Estimated by a model fitted to DFT

At the ML-HSE level, P on Al's site next to S on O's site in rhombohedral LaAlO3 (space group R-3c) shows an E$_{bind}$ (P$_\text{Al}$[+2] + S$_\text{O}$[+2] → (P$_\text{Al}$-S$_\text{O}$)[+4], energy cost of separating the pair) of -0.25 eV.

At the surrogate HSE level, In on Zr's site next to W on Hf's site in HfZrO4 (space group Pc) (an ordered alloy) (remark: shallow levels aren't counted) shows a (−1/−2) CTL above the VBM of 4.86 eV.

According to ML-r²SCAN, titanium diffusing interstitially in cuprite cuprous oxide (neutral charge state) has a migration barrier of 0.65 eV.

According to estimated r²SCAN, vacancy-assisted diffusion of substitutional arsenic on titanium sites in titanium nitride has a migration barrier of 3.37 eV.